Si11As3 in P63/mmc / ML-r²SCAN and r²SCAN+rVV10 / ε∞ 10
W2LuBr5O5 in #26 / ML-HSE06 / ε∞ 3.8
Sr5Fe4S11 in P1 / ML-HSE06 / ε∞ 5.7
Cd3K2Te4 in #1 / ML-r2SCAN / ε∞ 5.9